These calculated values have been blurred a little, so none is exact

Q: What does approximate HSE06 give for Mn on Ga's site next to O on N's site in wurtzite GaN in P63mc?
A: The Eb (n-type limit, EF = Ec, > 0 is attractive) is 0.86 eV.

Task: estimate the approximate HSE06 result for a pair made of a Re-on-Mo substitution and a Cl-on-S substitution in 2H-MoS₂ (remark: the donor level of Re_Mo is probably too deep).
Answer: Eb ((Cl_S–Re_Mo)[+1] from Cl_S[0] + Re_Mo[+1], > 0 is attractive) 0.04 eV

Q: What does approximate HSE06 give for a pair made of a C-on-O substitution and an As-on-Si substitution in low quartz (SiO₂) (remark: As_Si–C_O(+1) can rearrange into a lower defect; As_Si–C_O can rearrange into a lower defect)?
A: The Eb ((As_Si–C_O)[+1] from As_Si[+1] + C_O[0], > 0 is attractive) is 1.98 eV.

Q: What does approximate HSE06 give for a pair made of a Zn-on-Cu substitution and a Zn-on-Cu substitution in cuprite Cu₂O?
A: The Eb ((Zn_Cu–Zn_Cu)[+2] from Zn_Cu[+1] + Zn_Cu[+1], > 0 is attractive) is -0.55 eV.

Q: What does approximate HSE06 give for a pair made of a S-on-O substitution and an In-on-Ga substitution in β-Ga₂O₃ in C2/m, #12?
A: The Eb (EF = Ev + Eg/2, > 0 is attractive) is -0.21 eV.

Task: estimate the approximate HSE06 result for Si on Hf's site next to a vacancy of O in HfO2 in Pca21.
Answer: Eb ((Si_Hf–v_O)[-3] from Si_Hf[-2] + v_O[-1], > 0 is attractive) 0.76 eV

Q: What does approximate HSE06 give for a pair made of an As vacancy defect and a B-on-Ga substitution in cubic GaAs (remark: B_Ga–v_As can rearrange into a lower defect; v_As can rearrange into a lower defect)?
A: The Eb ((B_Ga–v_As)[+3] from B_Ga[0] + v_As[+3], > 0 is attractive) is 0.6 eV.

Q: What does approximate HSE06 give for B on Ge's site next to B on Ge's site in diamond-cubic Ge in Fd-3m?
A: The Eb ((B_Ge–B_Ge)[-2] from B_Ge[-1] + B_Ge[-1], > 0 is attractive) is -0.63 eV.

Task: estimate the approximate HSE06 result for a pair made of a Hf-on-Si substitution and a C-on-N substitution in beta-Si₃N₄ in P6₃/m, #176.
Answer: Eb ((C_N–Hf_Si)[-1] from C_N[-1] + Hf_Si[0], > 0 is attractive) -0.32 eV

Q: What does approximate HSE06 give for a pair made of an In vacancy defect and a Zr-on-In substitution in cubic In₂O₃?
A: The Eb (n-type limit, EF = Ec, > 0 is attractive) is 1.81 eV.

Task: estimate the approximate HSE06 result for a pair made of a N-on-C substitution and a F-on-C substitution in 4H-SiC in P6₃mc, #186.
Answer: Eb ((F_C–N_C)[0] from F_C[-1] + N_C[+1], > 0 is attractive) 1.46 eV

Task: estimate the approximate HSE06 result for Sr on La's site next to a vacancy of O in hexagonal La2O3 in P-3m1.
Answer: Eb (EF = Ev + Eg/2, > 0 is attractive) 0.26 eV

Task: estimate the approximate HSE06 result for a pair made of a C-on-N substitution and a C-on-N substitution in wurtzite AlN (remark: C_N–C_N(+4) may not be converged).
Answer: Eb ((C_N–C_N)[+4] from C_N[+1] + C_N[+3], > 0 is attractive) 3.9 eV

Task: estimate the approximate HSE06 result for Sn on Ga's site next to a vacancy of In in InGaZnO4 in P2/m (an ordered alloy) (remark: the host may rearrange around Sn_Ga–v_In(+1); Sn_Ga–v_In can rearrange into a lower defect; the host may rearrange around v_In(0)).
Answer: Eb ((Sn_Ga–v_In)[+1] from Sn_Ga[+1] + v_In[0], > 0 is attractive) 0.24 eV

Task: estimate the approximate HSE06 result for Zn on Ga's site next to a vacancy of Ga in CuAu-I ordered InGaAs2 in P-4m2 (an ordered alloy) (remark: Zn_Ga–v_Ga(-2) is lower with its parts further apart; the host may rearrange around Zn_Ga–v_Ga(-2); Zn_Ga–v_Ga can rearrange into a lower defect; v_Ga can rearrange into a lower defect).
Answer: Eb (n-type limit, EF = Ec, > 0 is attractive) -0.74 eV

Task: estimate the approximate HSE06 result for a pair made of a Zn-on-Al substitution and a C-on-O substitution in corundum (Al₂O₃) (remark: C_O–Zn_Al(+5) may not be converged; the host may rearrange around C_O–Zn_Al(+5); C_O(+6) may not be converged).
Answer: Eb (p-type limit, EF = Ev, > 0 is attractive) 1.93 eV

Task: estimate the approximate HSE06 result for a pair made of an O vacancy defect and an O vacancy defect in hafnon (HfSiO₄).
Answer: Eb ((v_O–v_O)[-4] from v_O[-2] + v_O[-2], > 0 is attractive) 0.13 eV

Q: What does approximate HSE06 give for a pair made of an O vacancy defect and a Ti-on-Zr substitution in monoclinic ZrO₂?
A: The Eb (EF = Ev + Eg/2, > 0 is attractive) is 0.65 eV.

Task: estimate the approximate HSE06 result for N on P's site next to a vacancy of Ga in zinc-blende GaP in F-43m (remark: N_P–v_Ga can rearrange into a lower defect; v_Ga can rearrange into a lower defect).
Answer: Eb (EF = Ev + Eg/2, > 0 is attractive) 0.58 eV

Task: estimate the approximate HSE06 result for a pair made of Sn on a lattice site and Al on a lattice site in cubic C in Fd3̄m, #227.
Answer: Eb ((Al_C–Sn_C)[0] from Al_C[0] + Sn_C[0], > 0 is attractive) 0.75 eV

Task: estimate the approximate HSE06 result for a pair made of a Si-on-In substitution and a Cd-on-In substitution in zinc-blende InP.
Answer: Eb (neutral pair from neutral constituents, > 0 is attractive) 1.73 eV

Q: What does approximate HSE06 give for a pair made of the H interstitial and a F-on-O substitution in bromellite (BeO) (remark: some electrons of F_O–H_i(-4) may be the host's own; F_O–H_i(-4) may not be converged; some electrons of F_O(-3) may be the host's own)?
A: The Eb ((F_O–Hᵢ)[-4] from F_O[-3] + Hᵢ[-1], > 0 is attractive) is 0.12 eV.

Task: estimate the approximate HSE06 result for N on O's site next to a vacancy of O in rhombohedral LaAlO3 in R-3c.
Answer: Eb (neutral pair from neutral constituents, > 0 is attractive) 2.74 eV

Task: estimate the approximate HSE06 result for a pair made of a B-on-Si substitution and a B-on-Ge substitution in zinc-blende Si₀.₅Ge₀.₅ in F4̄3m, #216 (ordered alloy structure) (remark: B_Si(-1) can rearrange into a lower defect).
Answer: Eb ((B_Ge–B_Si)[-2] from B_Ge[-1] + B_Si[-1], > 0 is attractive) -0.81 eV